Approximate values from a learned model:

Task: estimate the ML-r²SCAN+U shifted to the HSE06 gap result for Li8La6Mn8Pb2O27 in I-4.
Answer: direct-transition absorption onset at α = 10 × 10⁴ cm⁻¹ 2.51 eV

Q: What does ML-DFT-r2SCAN give for Zr8C3Se4S in R-3m?
A: The mean sound speed is 4.18 km/s.

Q: What does ML-DFT-r2SCAN give for Rb2Te2O7 in Imma?
A: The vibrational contribution to the free energy at 50 K is 61.4 meV per atom.

Q: What does ML-DFT-r2SCAN give for MgZn4Ga in P2/m?
A: The lowest plasma frequency ωp is 7.89 eV.

Task: estimate the ML-DFT-r2SCAN result for Ti3TaSi2 in Fmmm.
Answer: interband contribution to ε2 at 3 eV 15.7

Q: What does ML-r²SCAN+rVV10 give for NaSr2TeBrF2 in P21 (at 300 K)?
A: The c-axis lattice thermal conductivity is 1.19 W m⁻¹ K⁻¹.

Task: estimate the ML-DFT-r2SCAN result for BaSr3Ir in Pm-3m.
Answer: wavelength of the reflectance dip 505 nm

Task: estimate the ML-DFT-r2SCAN result for Zr10ZnSnSb4 in I422.
Answer: real part of the dielectric function at 633 nm 0.4

Q: What does ML-DFT-r2SCAN give for BaHf(AsO4)2 in C2/m (absolute temperature 300 K)?
A: The polycrystalline lattice thermal conductivity (100 nm grain size) is 1.16 W m⁻¹ K⁻¹.

Task: estimate the ML-DFT-r2SCAN result for C16Mo15Ga in Immm.
Answer: magnetic moment per atom 0.000 μB per atom

Task: estimate the ML-DFT-r2SCAN result for CaRhIr2B2 in Cmmm.
Answer: lowest plasma frequency ωp 3.73 eV

Q: What does ML-DFT-r2SCAN give for VPdRh6 in P4/mmm?
A: The stiffness matrix element C66 is 168.5 GPa.